# Machine-learning estimates (not calculations)

ML-r2SCAN predicts that trigonal YCu<sub>2</sub>MgPt<sub>2</sub> [P-3m1] has a θ<sub>D</sub> of 268 K.